# Estimates from a network trained on simulations for possibly hypothetical materials

1. ZrAlLiCl6 (P-31c, trigonal): ML-r²SCAN+rVV10 electron mass (in the ab plane) 5 m_e
2. Na4ZnU3N8 (R-3m): ML-DFT-r2SCAN electron mass (in the ab plane) 3 m_e
3. TcAgCsCl6 (P-31c, trigonal): ML-r²SCAN+rVV10 electron mass (in the ab plane) 12 m_e
4. IrGaLaO6 (P-31c, trigonal): ML-DFT-r2SCAN electron mass (in the ab plane) 2.3 m_e
5. ZnSr2S2Cl2 (I4/mmm, tetragonal): ML-r²SCAN+rVV10 electron mass (in the ab plane) 0.3 m_e
6. HfRb2TeO6 (P-3m1, trigonal): ML-DFT-r2SCAN electron mass (in the ab plane) 0.5 m_e
7. KSc(SeO4)2 (P-3m1): ML-DFT-r2SCAN electron mass (in the ab plane) 0.7 m_e
8. BiSr4Se2Br (I4/mmm, tetragonal): ML-r²SCAN+rVV10 electron mass (in the ab plane) 0.4 m_e